A fitted model's guesses for materials that may not exist (not simulated directly).

Ta$_{3}$Cu$_{12}$Ge$_{2}$(001) (P2$_{1}$/m); ML-r2SCAN; surface energy 1.52 J/m^2
CaSrAg$_{2}$Te$_{2}$(110) (Pnnm); ML-r²SCAN+rVV10; surface energy 0.63 J/m^2
Bi$_{2}$PdIrO$_{6}$ (C2), Pd-on-Bi antisite (Pd$_{Bi}$), in the growth that favours it most; ML-r²SCAN with HSE06 band edges (remark: further charges may be stable); energy of defect formation with the Fermi level at the gap centre 1.33 eV
AgNbO$_{3}$–LaAlO$_{3}$ heterointerface grown on CaTiO$_{3}$(001); an ML model of a dielectric-dependent hybrid+SOC (remark: this method failed a lab check); valence band discontinuity ΔE$_{v}$ (positive if higher in AgNbO$_{3}$) 1.13 eV
Ru (P63/mmc), dilute Nb solute; ML-r2SCAN; solution enthalpy referenced to the pure solute element -0.55 eV
Ca$_{11}$Mn$_{2}$Pb$_{4}$O$_{27}$ (I4$_{1}$); ML-HSE06; estimated energy band gap 1.74 eV
Ni–La–Si metallic glass (57 at.% Ni, 33 at.% La and 10 at.% Si); ML-r2SCAN (remark: a learned potential made the glass); mass density 7.29 g cm⁻³
Zn$_{3}$SrTe$_{2}$O$_{9}$ (P$\bar{3}$m1); ML-r2SCAN; modulus of elasticity in shear 52 GPa
NaLi$_{3}$Hg$_{4}$As$_{4}$O$_{16}$ (C2); ML-r2SCAN; estimated energy band gap 2.04 eV
Ac2Hf2O7 (Fd-3m), (331) surface, from the bulk band edges; ML-r2SCAN; ionisation energy 5.23 eV
a-Hf–Sb–Se (21 at.% Hf, 30 at.% Sb and 49 at.% Se); ML-r²SCAN with HSE06's shift (remark: a learned potential made the glass; this method failed a lab check); estimated band gap energy by the Tauc method 1.31 eV
NiIrF6 (P-31c), (30-31) surface; ML-r²SCAN+U; ionisation energy 7.66 eV
MgInAlS$_{4}$(101) (I$\bar{4}$), from the bulk band edges; ML-r²SCAN+rVV10; ionisation energy 7.03 eV
Mg$_{4}$Ti$_{3}$O$_{10}$ (C222); ML-PBEsol+U (remark: without LO-TO splitting); highest-frequency Γ mode without LO–TO splitting 747 1/cm
NaCo2(VO4)2(OH)·H2O (Cm); ML-r²SCAN+U; estimated energy band gap 2.36 eV
ZnSc3InGd4TiO15 (C2); ML-r2SCAN; electronic part of the relative permittivity at the r²SCAN level 4.54
CsKNd2Mo2Se2O16 (P-1), F on O's site, in the growth that favours it most; ML-r²SCAN with HSE06 band edges (remark: further charges may be stable); energy of defect formation with the Fermi level at the gap centre 1.04 eV
Sr4CaGeRh3O12 (I-4); ML-HSE06; estimated energy band gap 0.07 eV
BL TaIrS$_{4}$; ML-r²SCAN+rVV10 (remark: this method failed a lab check); work of separation 0.336 J/m^2
amorphous silicon aluminum barium oxynitride (Si$_{0.78}$Al$_{0.15}$Ba$_{0.07}$O$_{1.304}$N$_{0.368}$); ML-r2SCAN (remark: a learned potential made the glass); static dielectric constant ε$_{0}$ 6.21
Mo on top of AlN(10$\bar{1}$0); ML-r²SCAN with HSE06 band edges (remark: this method failed a lab check); electron barrier height 2.70 eV
CaFe2O4-type BaLa$_{2}$O$_{4}$(100), from the bulk band edges; ML-HSE06; ionisation energy 4.20 eV
a-SnInZnAlO$_{x}$ (Sn:In:Zn:Al = 83:7:5:5); ML-r²SCAN+rVV10 (remark: a learned potential made the glass); formation energy per atom -1.79 eV atom⁻¹
CoWBO$_{6}$ (P321); ML-r²SCAN+U; m$_{h}$* 4.5 m0
amorphous Ag51Te49 oxide; ML-r2SCAN (remark: a learned potential made the glass); static dielectric constant ε$_{0}$ 19.8
Ca$_{4}$FeV$_{3}$O$_{12}$ (P$\bar{1}$); ML-r2SCAN; lattice contribution to the thermal conductivity at 300 K (directional average, single isotope per element, r2SCAN + BTE) 4.4 W m⁻¹ K⁻¹
V$_{2}$WCo$_{9}$ (P3$_{1}$); ML-r2SCAN; heat of formation 0.01 eV atom⁻¹
W3MoTe2Se6 (P41); ML-r²SCAN+rVV10; m$_{h}$* 1.15 m0
a-Zn$_{0.56}$K$_{0.29}$Na$_{0.15}$O$_{x}$; ML-r²SCAN+rVV10 (remark: a learned potential made the glass); mass density 4.22 g cm⁻³
Pt3Sn(111) on BP(110) (zinc blende structure); ML-r²SCAN+rVV10 with HSE06 band edges; electron barrier height 1.37 eV
amorphous Si25Ge14Te43Se18; ML-r²SCAN+rVV10 (remark: a learned potential made the glass); mass density 4.31 g cm⁻³
orthorhombic EuP6N12H4 (No. 42); ML-r2SCAN; heat of formation -0.59 eV atom⁻¹